Surrogate-model predictions

[ML-r²SCAN+rVV10] Pmmn CuTe(001)/Fm-3m HoAs(100): work of separation W_sep = 0.5 J m⁻²
[ML-r²SCAN+rVV10] Fd-3m HfMo2(100) on Pm-3m Sr3SnO(100): work of separation W_sep = 2.7 J m⁻²
[ML-r²SCAN+rVV10] Pnma Ni2Ge(001)/P-421c Pd4S(100): work of separation W_sep = 3.6 J m⁻²
[ML-r²SCAN+rVV10] P-31m Ta2N(11-2-1)/I4/mmm WSi2(101): work of separation W_sep = 3.6 J m⁻²
[ML-r²SCAN+rVV10] Pm-3m MgPd(111)/Fm-3m Pt(100): work of separation W_sep = 3.7 J m⁻²
[ML-r²SCAN+rVV10] I4/mmm In(101)/I4/mmm Tb2O2Te(101) (remark: this method failed a lab check: work of separation): work of separation W_sep = 0.8 J m⁻²
[ML-r²SCAN+rVV10] I4/mcm V5Si3(110) on I4/mcm Ni2B(101): work of separation W_sep = 5.1 J m⁻²
[ML-r²SCAN+rVV10] Pm-3n Mo3Si(100)/Fm-3m Rb2O(100) (remark: this method failed a lab check: work of separation): work of separation W_sep = 0.7 J m⁻²
[ML-r²SCAN+rVV10] Pm-3m YB6(110) on Pm-3m NbO(100): work of separation W_sep = 3.6 J m⁻²
[ML-r²SCAN+rVV10] W-terminated CuAl2-structured W2B(001)/Li(110) interface (remark: this method has passed no lab check, and failed one on pairs that react): work of separation W_sep = 2.5 J m⁻²
[ML-r²SCAN+rVV10] Fm-3m PbTe(100)/Ia-3 Lu2O3(100): work of separation W_sep = 0.7 J m⁻²
[ML-r²SCAN+rVV10] Fm-3m HfN(100) on P63/mmc Ti2GaC(0001): work of separation W_sep = 2.7 J m⁻²
[ML-r²SCAN+rVV10] rock salt-structured ZrN(110)/Al(001) interface (remark: this method has passed no lab check, and failed one on pairs that react): work of separation W_sep = 3 J m⁻²
[ML-r²SCAN+rVV10] P4/mbm Hf3Si2(100)/P3121 Te(10-10) (remark: this method failed a lab check: work of separation): work of separation W_sep = 2.8 J m⁻²
[ML-r²SCAN+rVV10] Ga(010) on TiSi2(001) (C49 structure) (remark: this method has passed no lab check, and failed one on pairs that react): work of separation W_sep = 1.9 J m⁻²
[ML-r²SCAN+rVV10] Pbcn MgNb2O6(100) on Fd-3m ZnFe2O4(111): work of separation W_sep = 0.9 J m⁻²
[ML-r²SCAN+rVV10] I41/a HfGeO4(001)/Fd-3m Lu2Ti2O7(100): work of separation W_sep = 2.1 J m⁻²
[ML-r²SCAN+rVV10] I4/mmm MoSi2(001)/P-3m1 SrMg2N2(0001) (remark: this method failed a lab check: work of separation): work of separation W_sep = 2 J m⁻²
[ML-r²SCAN+rVV10] Ba(110) on LaOCl(001) (matlockite structure) (remark: this method failed a lab check: a work of adhesion's change between two substrates): work of separation W_sep = 0.5 J m⁻²
[ML-r²SCAN+rVV10] Fm-3m PtSn2(111)/P-6m2 NbN(10-10): work of separation W_sep = 0.9 J m⁻²
[ML-r²SCAN+rVV10] P4/mmm CoPt(001)/P-3m1 La2O2S(01-11) (remark: this method failed a lab check: work of separation): work of separation W_sep = 1.7 J m⁻²
[ML-r²SCAN+rVV10] P63/mmc TaS2(0001) on P-4m2 InGaP2(112) [zincblende (110)] (remark: this method failed a lab check: work of separation): work of separation W_sep = 0.4 J m⁻²
[ML-r²SCAN+rVV10] Fm-3m Pd(110)/Fdd2 PtF4(010) (remark: this method failed a lab check: work of separation): work of separation W_sep = 1.8 J m⁻²
[ML-r²SCAN+rVV10] P63/mmc Hf(0001)/I4/mmm WSi2(001): work of separation W_sep = 4.5 J m⁻²
[ML-r²SCAN+rVV10] TaN-terminated ε-Fe2N-structured Ta2N(10−11)/Ca(111) interface (remark: this method has passed no lab check, and failed one on pairs that react): work of separation W_sep = 2.1 J m⁻²
[ML-r²SCAN+rVV10] R-3m CsICl2(01-12)/P42/mnm TiO2(101): work of separation W_sep = 0.3 J m⁻²
[ML-r²SCAN+rVV10] P21/c SrBiO3(10-1)/Fm-3m PbSe(110): work of separation W_sep = 1 J m⁻²
[ML-r²SCAN+rVV10] P63/mmc Tb(0001)/P6/mmm YCu5(11-21): work of separation W_sep = 3 J m⁻²
[ML-r²SCAN+rVV10] Cmc21 MoP2(111)/Fm-3m Ca(110): work of separation W_sep = 2.1 J m⁻²
[ML-r²SCAN+rVV10] R3m NiS(10-11) on I4/mmm SnF4(001) (remark: this method failed a lab check: work of separation): work of separation W_sep = 0.3 J m⁻²
[ML-r²SCAN+rVV10] P63mc MoN(10-10) on P-6m2 WN(10-12): work of separation W_sep = 4.6 J m⁻²
[ML-r²SCAN+rVV10] I4/mcm Nb5Ge3(110)/Fmmm Cs2P3(001) (remark: this method failed a lab check: work of separation): work of separation W_sep = 0.4 J m⁻²